monoclinic Co1 F6 Li1 Pb1 [No. 15] / ML-r²SCAN+U shifted to the HSE06 gap / direct absorption onset at α = 1 μm⁻¹: 2.95 eV
Rb8AlAgSb4 [P63/mmc] / ML-r²SCAN+rVV10 shifted to the HSE06 gap / theoretical maximum power conversion efficiency of a 0.5 μm thick solar cell from direct absorption: 23.6 %
rhombohedral Ba3 Be2 Si2 [No. 166] / ML-DFT-r2SCAN / reflectivity for light of wavelength 450 nm: 39.8 %
monoclinic As2 Hg1 O8 Pt1 [No. 12] / ML-r²SCAN shifted to the HSE06 gap / Δn(λ → ∞): 0.116